Machine-learning estimates, not calculations

ML-predicted DFT-r2SCAN predicts that Si-vacancy-assisted migration of Si-site Co in 4H-SiC (space group P63mc) (singly negative) has a migration barrier of 3.72 eV.